single-layer BiOCl supported on Ca$_2$N / ML-r2SCAN+rVV10 with HSE06 band edges (remark: this method failed a lab check) / electron Schottky barrier -0.4 eV